# Predictions of a model fitted to DFT for real and hypothetical materials

Calculations on CaTiFe<sub>4</sub>Ir<sub>3</sub>Pt<sub>15</sub> (P-6m2, no. 187) with ML-r2SCAN yield a luminous transmittance of a 10 nm thick film of 13.9 %.
Calculations on Y<sub>2</sub>Ni<sub>4</sub>CuAl<sub>3</sub> (P-4m2, no. 115) with ML-r2SCAN yield a luminous transmittance of a 10 nm thick film of 29.8 %.
Calculations on VMo<sub>2</sub>Y (P4<sub>2</sub>/mmc, no. 131) with ML-r2SCAN yield a luminous transmittance of a 10 nm thick film of 15.5 %.
With ML-r2SCAN, we obtain for SrCu<sub>11</sub>Zn (C2/m, no. 12) a luminous transmittance of a 10 nm thick film of 35.0 %.
With ML-r2SCAN, we obtain for La2W2N5 (C2/m) a luminous transmittance of a 10 nm thick film of 46.8 %.
Calculations on MnPd<sub>2</sub>In<sub>2</sub> (I4/mmm, no. 139) with ML-r2SCAN yield a luminous transmittance of a 10 nm thick film of 34.6 %.
With ML-r2SCAN, we obtain for LaIrAl (P-62m, no. 189) a luminous transmittance of a 10 nm thick film of 25.3 %.
Calculations on Y2ZnCu (P4/mmm) with ML-r2SCAN yield a luminous transmittance of a 10 nm thick film of 37.5 %.